Estimated by a model fitted to DFT

A nitrogen–nitrogen defect pair ($\mathrm{N_{O}}$–$\mathrm{N_{i}}$) in baddeleyite-type HfO$_{2}$ was studied in ML-HSE (remark: shallow levels aren't counted), where its transition level above valence band (-2/-4) equals 4 eV.